Surrogate-model predictions for materials that may not exist:

CaTiTeO6 in P-31c
functional: ML-r2SCAN
valence-band separation E_v1 − E_v2: 0.001 eV

SrLaBS4 in P21/m
functional: ML-r2SCAN+rVV10
valence-band separation E_v1 − E_v2: 0.366 eV

K2Rb2Na2TlInP4 in P4/nmm
functional: ML-r2SCAN+rVV10
valence-band separation E_v1 − E_v2: 0.001 eV

CaTa2W2O12 in P21
functional: ML-r2SCAN
valence-band separation E_v1 − E_v2: 0.002 eV

Bi2Se2Br7 in P4/n
functional: ML-r2SCAN+rVV10
valence-band separation E_v1 − E_v2: 0.002 eV

Cs2Pb2O3 in I213
functional: ML-r2SCAN
valence-band separation E_v1 − E_v2: 0.973 eV

(H3O)Li(HCrO4)2 in P21/c
functional: ML-r2SCAN+rVV10
valence-band separation E_v1 − E_v2: 0.000 eV

Li2Ti3Se7 in P21/m
functional: ML-r2SCAN
valence-band separation E_v1 − E_v2: 0.008 eV

Cs2CaGeI6 in Fm-3m
functional: ML-r2SCAN+rVV10
valence-band separation E_v1 − E_v2: 0.428 eV

Y2TeO6 in P-3m1
functional: ML-r2SCAN
valence-band separation E_v1 − E_v2: 0.056 eV

BaGeP2 in C2/c
functional: ML-r2SCAN
valence-band separation E_v1 − E_v2: 0.004 eV

Ca4GeBiBr in P-42m
functional: ML-r2SCAN
valence-band separation E_v1 − E_v2: 0.010 eV

NaBa2LaTe4 in P2/m
functional: ML-r2SCAN+rVV10
valence-band separation E_v1 − E_v2: 0.007 eV

Ba3CaSb2O9 in P-3m1
functional: ML-r2SCAN
valence-band separation E_v1 − E_v2: 0.005 eV

C8H15Cl3HgGe2 in Cc
functional: ML-r2SCAN+rVV10
valence-band separation E_v1 − E_v2: 0.001 eV

LiBaSb in Pnma
functional: ML-r2SCAN
valence-band separation E_v1 − E_v2: 0.027 eV